Machine-learning estimates, not calculations

P63/mmc Ru(0001) on Fm-3m BaSe(100)
functional: surrogate r2SCAN+rVV10
remark: this method failed a lab check: work of separation
work of separation: 1.2 J m-2

tetragonal CoPt (001)/L12 ScRh3 (110) interface
functional: surrogate r2SCAN+rVV10
work of separation: 4.5 J m-2

face-centered cubic Ag (110)/rhombohedral RbLuSe2 (0001) interface
functional: surrogate r2SCAN+rVV10
remark: this method failed a lab check: work of separation
work of separation: 0.3 J m-2

tetragonal TlAlF4 (001)/cubic CaTe (100) interface
functional: surrogate r2SCAN+rVV10
work of separation: 0.2 J m-2

Fd-3m LaMg2(111) on 4H SiC(0001)A
functional: surrogate r2SCAN+rVV10
remark: this method failed a lab check: work of separation
work of separation: 4.4 J m-2

tetragonal CuAl2 (101)/orthorhombic Li2PdO2 (001) interface
functional: surrogate r2SCAN+rVV10
remark: this method failed a lab check: work of separation
work of separation: 1.6 J m-2

β-WP2 (021)/tetragonal TmOI (001) interface
functional: surrogate r2SCAN+rVV10
remark: this method failed a lab check: work of separation
work of separation: 0.2 J m-2

cubic Si (111)/rhombohedral Bi2Te2Se (0001) interface
functional: surrogate r2SCAN+rVV10
work of separation: 0.9 J m-2

bcc V (100)/orthorhombic CaAg (010) interface
functional: surrogate r2SCAN+rVV10
work of separation: 2 J m-2

rhombohedral B13C2 (01-15)/orthorhombic Y3Ge5 (001) interface
functional: surrogate r2SCAN+rVV10
work of separation: 2.7 J m-2

tetragonal CuAl2 (110)/orthorhombic ScSi (010) interface
functional: surrogate r2SCAN+rVV10
work of separation: 2.5 J m-2

rhombohedral Ni3S2 (10-11)/hcp Lu (10-10) interface
functional: surrogate r2SCAN+rVV10
work of separation: 3.3 J m-2

Fm-3m Ni(100) on R-3 BaSnF6(10-10)
functional: surrogate r2SCAN+rVV10
remark: this method failed a lab check: work of separation
work of separation: 0.5 J m-2

hexagonal Nb4AlC3 (0001)/rhombohedral TlErS2 (0001) interface
functional: surrogate r2SCAN+rVV10
remark: this method failed a lab check: work of separation
work of separation: 1.1 J m-2

olivine-type BeAl2O4 (100)/orthorhombic AlTaO4 (001) interface
functional: surrogate r2SCAN+rVV10
work of separation: 2 J m-2

W (110)–W2C (111) interface
functional: surrogate r2SCAN+rVV10
remark: this method has passed no lab check, and failed one on pairs that react
work of separation: 4.8 J m-2